formula, space group, case, functional, remark, result
CaTiO3(001) (orthorhombic perovskite structure)–Pb(111) interface, -, -, ML-r²SCAN+rVV10 with HSE06 band edges, -, n-type Schottky barrier height 0.29 eV
Mn6WTi5, Cmmm, -, ML-r2SCAN, -, bulk elastic modulus 142 GPa
TiAl-terminated Ti3AlN(111) (antiperovskite structure)–Nb(110) interface, -, -, ML-r²SCAN+rVV10, this method failed a lab check, interfacial cleavage energy 4.64 J/m²
IrLuSi, Pnma, (100) surface plane, ML-RPBE, -, RPBE adsorption energy of H -0.60 eV
In3TlTe4, I422, -, ML-r²SCAN and r²SCAN+rVV10, -, optical permittivity ε_opt 12.8
a-AsTe (atomic ratio As:Te = 54:46), -, -, ML-r²SCAN+rVV10, a learned potential made the glass, ρ 5.31 g/cc
Zn2CoY, Pmmm, -, ML-r2SCAN, -, shear modulus μ 40.6 GPa
Sb4Te4IrPt3, P-1, -, ML-r2SCAN, without LO-TO splitting, highest Γ-point phonon frequency 202 1/cm
ordered WSe0.5S1.5, Pm, S-site F (F(S)), ML-HSE06, further charges may be stable, (0/+) charge transition level above the VBM 0.76 eV
Al4CdP4Se, R3m, -, ML-r²SCAN+rVV10, -, hole effective mass 0.84 m0
"a-Nb–Si–O (23.8 at.% Nb, 5.6 at.% Si and 70.6 at.% O)", -, -, ML-r²SCAN+rVV10, a learned potential made the glass, energy of formation -2.85 eV atom⁻¹
MgCu3Ba6Li7Ge4Si2S24, P2, -, ML-r2SCAN, -, formation energy per atom -1.37 eV atom⁻¹
cubic Ti3Zn2O8, -, O-site Cl (Cl(O)), ML-HSE06, further charges may be stable, (0/+) charge transition level above the VBM 3.94 eV
Lu4Bi4GaAl7O24, P-1, -, ML-HSE06, without LO-TO splitting, highest Γ-point phonon frequency 796 1/cm
La3Zr8Sc2Te4Rh, P-3m1, (10-14) surface plane, ML-r2SCAN, -, electron work function 3.20 eV
Cu, Fm-3m, dilute Ru solute, ML-r2SCAN, -, solution energy relative to the elemental solute 1.06 eV